Formula	Space group	System	Method	Percent of lattice heat conduction due to interband phonon tunneling
trigonal Th₂As₂Se	P3̄m1, No. 164	for T = 300 K	ML-r2SCAN	1.2
rhombohedral Sr₄GeO₆	R3̄c, No. 167	for T = 300 K	ML-r2SCAN+rVV10	12.6
rhombohedral zinc metastannate	R3̄, No. 148	for T = 300 K	ML-r2SCAN	4.7
trigonal ZnNi₂Cl₆	P3̄1m, No. 162	for T = 300 K	ML-r2SCAN+U	3.7
trigonal neodymium oxysulfide	P3̄m1, No. 164	for T = 300 K	ML-r2SCAN	0.8
CuAl3Se5	P1	at 300 K	ML-r2SCAN	1.9
MgSnAsSb	Cc	at 300 K	ML-r2SCAN+rVV10	0.7
monoclinic SrSc₂PoO₆	P2/c, No. 13	for T = 300 K	ML-r2SCAN+U	19.1
orthorhombic Sr₂Ca₃La₁₀P₂₀	Fdd2, No. 43	for T = 300 K	ML-r2SCAN+rVV10	12.1
trigonal zinc hexafluorosilicate	P3̄1c, No. 163	for T = 300 K	ML-r2SCAN+U	7.9
orthorhombic Sc₂SnS₅	Pbam, No. 55	for T = 300 K	ML-r2SCAN	6.8
rhombohedral PbCuF₆	R3̄, No. 148	for T = 300 K	ML-r2SCAN	8.8
tetragonal ZnGa₂SiN₄	I4̄2m, No. 121	for T = 300 K	ML-r2SCAN	0.0
monoclinic AgCo(SeO₃)₂	P2₁/c, No. 14	for T = 300 K	ML-r2SCAN+U	16.9
ZrZnF6	R-3	at 300 K	ML-r2SCAN+U	20.1
MgCdZn2S4	Pc	at 300 K	ML-r2SCAN	1.5
monoclinic FeCe₂O₅	C2/c, No. 15	for T = 300 K	ML-r2SCAN	15.4
triclinic Li₃NbSiNiO₆	P1̄, No. 2	for T = 300 K	ML-r2SCAN+U	9.6
monoclinic Ag₂In₂GeS₆	Cc, No. 9	for T = 300 K	ML-r2SCAN	24.1
rhombohedral AlZnCrGa₂S₆	R3̄m, No. 166	for T = 300 K	ML-r2SCAN	1.7
Ga4N2Se3	C2/m	at 300 K	ML-r2SCAN	2.3
monoclinic CrSnSeS₅Cl	C2, No. 5	for T = 300 K	ML-r2SCAN+rVV10	2.9
tetragonal BaSr₂Sn₃Bi₃As	I4̄, No. 82	for T = 300 K	ML-r2SCAN+rVV10	27.6
tetragonal LuBiO₂Te	I4mm, No. 107	for T = 300 K	ML-r2SCAN	9.6
Sr3PtGe2O9	P-3m1	at 300 K	ML-r2SCAN	14.5
orthorhombic Rb₂GeP₂	Ibam, No. 72	for T = 300 K	ML-r2SCAN+rVV10	6.7
rhombohedral SrCo₂SnO₆	R3, No. 146	for T = 300 K	ML-r2SCAN+U	2.8
monoclinic La₄AlB₃Te₁₂	P2₁/m, No. 11	for T = 300 K	ML-r2SCAN	23.0
orthorhombic CuSnAsP	I2₁2₁2₁, No. 24	for T = 300 K	ML-r2SCAN+rVV10	0.9
orthorhombic Hg(NH₂)Br	Pmma, No. 51	for T = 300 K	ML-r2SCAN	14.4
Na2CoO2	P21/c	at 300 K	ML-r2SCAN+U	14.7
triclinic HgZn₁₅Ta₈N₂₄	P1, No. 1	for T = 300 K	ML-r2SCAN	2.8